# ML estimates for possibly hypothetical materials (not calculations)

With ML-PBE0, we obtain for LuMg3Ti3H21 (C2/c) (remark: without LO-TO splitting) a highest Γ-point phonon frequency of 1841 cm⁻¹.
With ML-r2SCANh, we obtain for ZnSiAs2 (Cmm2) a high-frequency dielectric constant ε$_{∞}$ of 10.3.